Machine-learning estimates, not calculations

Cu3Au(111) on TiSi(110) (FeB structure)
functional: ML-predicted r²SCAN+rVV10
remark: this method has passed no lab check, and failed one on pairs that react
reversible work per unit area to separate the interface into two free surfaces: 2.84 J/m²

R3c LiNbO3(11-20) on C2/m Zn2V2O7(111)
functional: ML-predicted r²SCAN+rVV10
work per unit area to separate the interface into two free surfaces: 1.63 J/m²

PaAs<sub>2</sub>(001) [P4/nmm]/MoS<sub>2</sub>(0001) [P6<sub>3</sub>/mmc] interface
functional: ML-predicted r²SCAN+rVV10
remark: this method failed a lab check: work of separation
work per unit area to separate the interface into two free surfaces: 0.46 J/m²

YRh<sub>2</sub>(100) [Fd-3m]/ScB<sub>2</sub>(11-20) [P6/mmm] interface
functional: ML-predicted r²SCAN+rVV10
work per unit area to separate the interface into two free surfaces: 4.14 J/m²

ZrB<sub>12</sub>(111) [Fm-3m]/RbLaSe<sub>2</sub>(0001) [R-3m] interface
functional: ML-predicted r²SCAN+rVV10
remark: this method failed a lab check: work of separation
work per unit area to separate the interface into two free surfaces: 0.5 J/m²

Pm-3m TbMg(110) on P4/mbm Hf3Si2(111)
functional: ML-predicted r²SCAN+rVV10
work per unit area to separate the interface into two free surfaces: 2.28 J/m²

MgF<sub>2</sub>(110) [P4<sub>2</sub>/mnm]/LiZnN(100) [F-43m] interface
functional: ML-predicted r²SCAN+rVV10
work per unit area to separate the interface into two free surfaces: 0.6 J/m²

CsAgO(110) [I4/m]/LiC(101) [Immm] interface
functional: ML-predicted r²SCAN+rVV10
work per unit area to separate the interface into two free surfaces: 0.72 J/m²

MgAg(110) [Pm-3m]/Bi<sub>2</sub>TeO<sub>5</sub>(100) [Aem2] interface
functional: ML-predicted r²SCAN+rVV10
remark: this method failed a lab check: work of separation
work per unit area to separate the interface into two free surfaces: 0.86 J/m²

Co(100) [Fm-3m]/Hf<sub>2</sub>Te(100) [C2/m] interface
functional: ML-predicted r²SCAN+rVV10
work per unit area to separate the interface into two free surfaces: 2.97 J/m²

TaNi<sub>2</sub>(112) [I4/mmm]/Ta(100) [Im-3m] interface
functional: ML-predicted r²SCAN+rVV10
work per unit area to separate the interface into two free surfaces: 4.86 J/m²

In(101) [I4/mmm]/InP(110) [F-43m] interface
functional: ML-predicted r²SCAN+rVV10
remark: this method failed a lab check: work of separation
work per unit area to separate the interface into two free surfaces: 0.82 J/m²

Mo(110) [Im-3m]/CdSnAs<sub>2</sub>(110) [I-42d] interface
functional: ML-predicted r²SCAN+rVV10
remark: this method failed a lab check: work of separation
work per unit area to separate the interface into two free surfaces: 2.62 J/m²

YCu<sub>5</sub>(0001) [P6/mmm]/Cr(100) [Im-3m] interface
functional: ML-predicted r²SCAN+rVV10
work per unit area to separate the interface into two free surfaces: 2.81 J/m²

I4/mmm TaNi2(110) on Pmn21 Ag3PSe4(010)
functional: ML-predicted r²SCAN+rVV10
remark: this method failed a lab check: work of separation
work per unit area to separate the interface into two free surfaces: 2.04 J/m²

NbN(10-10) [P-6m2]/Cu<sub>3</sub>Al(001) [Pmmn] interface
functional: ML-predicted r²SCAN+rVV10
work per unit area to separate the interface into two free surfaces: 1.9 J/m²